Estimated by a model fitted to DFT

## film of orthorhombic ZrGe2(010) on tetragonal Nb5Te4(110)
ML-predicted r²SCAN+rVV10 results
work of separation: 1.49 J/m²

## film of trigonal Ti6O(0001) on cubic ZnS(111)B
ML-predicted r²SCAN+rVV10 results
remark: this method failed a lab check: work of separation
work of separation: 3 J/m²

## Fm-3m Ca(100) on P-3m1 Ho2O2Se(01-11)
ML-predicted r²SCAN+rVV10 results
remark: this method failed a lab check: work of separation
work of separation: 1.7 J/m²

## film of cubic BaSnO3(110) on tetragonal Cu2S(101)
ML-predicted r²SCAN+rVV10 results
work of separation: 1.06 J/m²

## film of cubic Cu3VS4(110) on monoclinic SrBi2O4(100)
ML-predicted r²SCAN+rVV10 results
work of separation: 0.54 J/m²

## P21/c SrNb2O6(010) on I-42d CuGaSe2(110)
ML-predicted r²SCAN+rVV10 results
work of separation: 0.53 J/m²

## film of orthorhombic K2Se3(010) on rhombohedral NaLuS2(10-14)
ML-predicted r²SCAN+rVV10 results
work of separation: 0.5 J/m²

## La(001)/β-gallia-type Ga2O3(010)
ML-predicted r²SCAN+rVV10 results
remark: this method failed a lab check: a work of adhesion's change between two substrates
work of separation: 3.2 J/m²

## film of cubic Ta3Al2C(100) on rhombohedral BaNiF6(10-10)
ML-predicted r²SCAN+rVV10 results
remark: this method failed a lab check: work of separation
work of separation: 4.02 J/m²

## film of hexagonal C(0001) on hexagonal Sr(0001)
ML-predicted r²SCAN+rVV10 results
work of separation: 1.06 J/m²

## film of tetragonal Sm2O2Te(103) on orthorhombic LaYO3(100)
ML-predicted r²SCAN+rVV10 results
work of separation: 1.26 J/m²

## film of orthorhombic PtO2(110) on tetragonal FeGa3(001)
ML-predicted r²SCAN+rVV10 results
work of separation: 3.02 J/m²

## film of hcp Os(0001) on hexagonal Mg(10-10)
ML-predicted r²SCAN+rVV10 results
work of separation: 2.97 J/m²

## film of hexagonal PdTe(10-10) on cubic PbTiO3(100)
ML-predicted r²SCAN+rVV10 results
remark: this method failed a lab check: work of separation
work of separation: 0.43 J/m²

## P4/nmm ZrSiS(001) on Pm-3m ZrRu(110)
ML-predicted r²SCAN+rVV10 results
work of separation: 2.04 J/m²

## film of cubic LuPd(110) on cubic BaTe(100)
ML-predicted r²SCAN+rVV10 results
remark: this method failed a lab check: work of separation
work of separation: 1.1 J/m²